Calculated results with some random noise added

Formula & Case & Method & Binding energy of the 0 complex [eV] \\
\hline
germanium & B_Ge-Sb_Ge pair & approximate HSE06 & 0.27 \\